Machine-learning estimates, not calculations

Q: What does ML-r2SCAN+rVV10 give for hexagonal PtSb(10-10) deposited on orthorhombic CrB(010)?
A: The work of separation is 2.53 J/m².

Q: What does ML-r2SCAN+rVV10 give for I41/amd Sn(100) on P-3m1 Ti2O(0001)?
A: The work of separation is 2.95 J/m².

Task: estimate the ML-r2SCAN+rVV10 result for P21/c MoO2(010) on P63mc BeO(0001)A (remark: this method failed a lab check: work of separation).
Answer: work of separation 3.99 J/m²

Q: What does ML-r2SCAN+rVV10 give for Zr(0001) in contact with B-terminated AlB2(0001) (remark: this method has passed no lab check, and failed one on pairs that react)?
A: The work of separation is 5.23 J/m².